Properties predicted by machine learning for real and hypothetical materials:

We ran ML-r2SCAN+rVV10 with HSE06 band edges on CaO(100) on top of Ba3As2O8(01-12) and found that its VBM of CaO relative to Ba3As2O8 is 1.93 eV.

When I41/amd BaCu2O2(101) on I-42d CuAlS2(101), fit 2 is calculated with ML-r2SCAN+rVV10 with HSE06 band edges, the VBM of BaCu2O2 relative to CuAlS2 is 0.62 eV.

We ran ML-r2SCAN+rVV10 with HSE06 band edges on Pnma SnSe(100) on R-3m KDyS2(10-14) (remark: 4f levels left out) and found that its VBM of SnSe relative to KDyS2 is 1.25 eV.

When P21/m PbTi3O7(100) on P21/m ZrSe3(001) is calculated with ML-r2SCAN+rVV10 with HSE06 band edges, the VBM of PbTi3O7 relative to ZrSe3 is -0.13 eV.

We ran ML-r2SCAN+rVV10 with HSE06 band edges on Zr3GeO8(001) on top of rhombohedral MoS2(0001) and found that its VBM of Zr3GeO8 relative to MoS2 is -3.01 eV.

We ran ML-r2SCAN+rVV10 with HSE06 band edges on MnPS3(001) on top of MgAl2O4(100) and found that its VBM of MnPS3 relative to MgAl2O4 is 2.20 eV.

We ran ML-r2SCAN+rVV10 with HSE06 band edges on NaMgAs(001) on top of K2PtCl4(111) and found that its VBM of NaMgAs relative to K2PtCl4 is 2.29 eV.

When KF(100) on top of ScAlN2(110) [wurtzite (10-10)], coincidence cell 2 is calculated with ML-r2SCAN+rVV10 with HSE06 band edges, the VBM of KF relative to ScAlN2 is -4.83 eV.